Estimated by a model fitted to DFT

CuGaSe2(101) grown on Na3AgO2(110) by estimated r²SCAN+rVV10 -> work of separation 1.65 J/m²
P63/mmc MnSb(10-11) on I4122 CdAs2(100) by estimated r²SCAN+rVV10 (remark: this method failed a lab check: work of separation) -> work of separation 1.18 J/m²
V6Si5(010) grown on Re(0001) by estimated r²SCAN+rVV10 -> work of separation 4.94 J/m²
SiTe2(0001) grown on cubic BN(110) by estimated r²SCAN+rVV10 (remark: this method failed a lab check: work of separation) -> work of separation 0.28 J/m²
Pm-3m NiAl(110) on P63/mmc Zr(0001) by estimated r²SCAN+rVV10 -> work of separation 3.74 J/m²
P-3m1 SiTe2(0001) on Cmcm TaB(001) by estimated r²SCAN+rVV10 -> work of separation 2.2 J/m²
ScNi2(111) grown on SrNbO3(010) by estimated r²SCAN+rVV10 -> work of separation 2.69 J/m²
Fm-3m Ir(110) on Fddd TiSi2(001) by estimated r²SCAN+rVV10 -> work of separation 5.13 J/m²
CoPt(001) grown on monoclinic HfO2(10-1) by estimated r²SCAN+rVV10 (remark: this method failed a lab check: work of separation) -> work of separation 1.69 J/m²
RbHoO2(0001) grown on PtS2(0001) by estimated r²SCAN+rVV10 -> work of separation 0.43 J/m²
MgSe2(110) grown on t-ZrO2(100) by estimated r²SCAN+rVV10 -> work of separation 0.96 J/m²
P-62m TaN(10-10) on Fm-3m Rb2Se(110) by estimated r²SCAN+rVV10 (remark: this method failed a lab check: work of separation) -> work of separation 1.38 J/m²
NiSi(001) grown on TmAu(100) by estimated r²SCAN+rVV10 -> work of separation 3.74 J/m²
HfIr3(111) grown on V3Ge(111) by estimated r²SCAN+rVV10 -> work of separation 5.01 J/m²
In(101) grown on TaNi2(112) by estimated r²SCAN+rVV10 -> work of separation 2.91 J/m²
Cs2HgO2(110) grown on Li2Te(111) by estimated r²SCAN+rVV10 -> work of separation 0.67 J/m²